Wherever a method is named below, the value is a machine-learned estimate of what it would give, not a calculation or measurement. Some random noise has been added.

For the best-site segregation energy for Si on a host lattice site at the junction of Hf2Cu (relaxed from COD 1524980) and Ge(001) (remark: an idealized interface), the ML-estimated r2SCAN value is 0.2 eV.
Property: dopant segregation energy; system: vanadium at an interstitial site at the buried interface of Na-covered SiGe(110) (remark: an idealized interface); ML-estimated r2SCAN value: -0.93 eV.
The ML-estimated r2SCAN number for the segregation energy per atom (most stable interface position minus a position inside the semiconductor) of a single O interstitial placed at the HfGe-on-SiGe(001) interface (remark: an idealized interface) is -1.28 eV.
Using ML-estimated r2SCAN, we find that the dopant segregation energy (best interface site relative to the semiconductor interior, negative if the interface is preferred) for the Ta2B/Si(001) heterointerface hosting substitutional Be (remark: an idealized interface) is -2.4 eV.
According to ML-estimated r2SCAN, the dopant segregation energy (positive if the dopant prefers the semiconductor interior to every interface site) for the Mo_i defect at the interface that Si(111) forms with ScSi (remark: an idealized interface) equals -1.7 eV.
The predicted segregation energy per atom (most stable interface position minus a position inside the semiconductor) for amorphous La0.8Si0.2O1.6 on Si(001) with the Sb_Si substitutional defect at the interface (remark: an idealized interface; a learned potential made the glass), using ML-estimated r2SCAN, is 0.2 eV.
The dopant segregation energy (positive if the dopant prefers the semiconductor interior to every interface site) that ML-estimated r2SCAN assigns to a substitutional Ge atom at the Si(110) face beneath a layer of Mo2C (remark: an idealized interface) is -0.01 eV.
Question: For an interface between TiC (rock salt) and Ge(111) containing the Li interstitial (remark: an idealized interface), what is the segregation energy (energy change on moving the dopant from inside the semiconductor to its most stable interface site) in ML-estimated r2SCAN? Answer: -0.3 eV.
ML-estimated r2SCAN predicts the segregation energy per atom (most stable interface position minus a position inside the semiconductor) for one Ti atom in an interstitial position at the Si(001) face beneath a layer of Cu (remark: an idealized interface) to be -1.0 eV.
For reference, the ML-estimated r2SCAN interfacial segregation energy for the W interstitial at the buried interface of NbGe2 (CrSi2 type)-covered Ge(110) (remark: an idealized interface) is -3.7 eV.
If you need the interfacial dopant segregation energy for the Se_Ge substitutional defect sitting between the Pt2Ga3 (relaxed from COD 7221119) film and the Ge(001) surface (remark: an idealized interface), ML-estimated r2SCAN gives -2.4 eV.
Next is substitutional Sn on the Si site placed at the YRh (relaxed from COD 2310893)-on-Si(111) interface (remark: an idealized interface), where ML-estimated r2SCAN puts the segregation energy (dopant energy at the best interface site minus that inside the semiconductor) at -0.5 eV.
The short answer is that the ML-estimated r2SCAN segregation energy (final minus initial energy as the dopant leaves the semiconductor interior for the best interface site) for the Pd_i defect at the SiGe(110) face beneath a layer of Pd (fcc) (remark: an idealized interface) is -2.4 eV.
Within ML-estimated r2SCAN, the interface segregation energy for the Na interstitial at the junction of amorphous HfO1.22N0.52 and SiGe(001) (remark: an idealized interface; a learned potential made the glass) comes to about -3.12 eV.
Method: ML-estimated r2SCAN; property: segregation energy (negative when the best interface site is more stable than a site inside the semiconductor); structure: P occupying one Si site at the interface that Si(111) forms with Y2In (relaxed from COD 1539401) (remark: an idealized interface); value: -0.6 eV.
The segregation energy (best interface site versus semiconductor bulk, negative values favour pile-up) obtained with ML-estimated r2SCAN for an extra Au atom between lattice sites at the boundary between Si(001) and a film of amorphous Ta0.6Si0.4O2.3 (remark: an idealized interface; a learned potential made the glass) is -1.0 eV.
